Estimates for ideal, clean interfaces

crystal & theory & remark & work of separation [J/m²] \\
\hline
silicon (110) [Fd-3m] on top of magnesium germanium phosphide (100) [I-42d] & estimated r²SCAN+rVV10 & - & 1.73 \\
samarium (0001) [P6$_3$/mmc] on top of potassium chloride (110) [Fm-3m] & estimated r²SCAN+rVV10 & this method failed a lab check: work of separation & 0.42 \\
zirconium digermanide (010) [Cmcm] on top of ruthenium dioxide (100) [P4$_2$/mnm] & estimated r²SCAN+rVV10 & - & 3.92 \\
Fm-3m PbSe(100) on I-4 ZnAl2Te4(100) & estimated r²SCAN+rVV10 & - & 0.21 \\
Pm-3m TmAu(111) on P-6m2 WN(0001) & estimated r²SCAN+rVV10 & - & 4.48 \\
Fm-3m YSe(100) on P4/mmm FePt(001) & estimated r²SCAN+rVV10 & - & 2.16 \\
yttrium disilicide (11-20) [P6/mmm] on top of CaAgP (10-10) [P-62m] & estimated r²SCAN+rVV10 & this method failed a lab check: work of separation & 1.95 \\
Cmcm BaZnOS(110) on F-43m CdTe(110) & estimated r²SCAN+rVV10 & - & 0.86 \\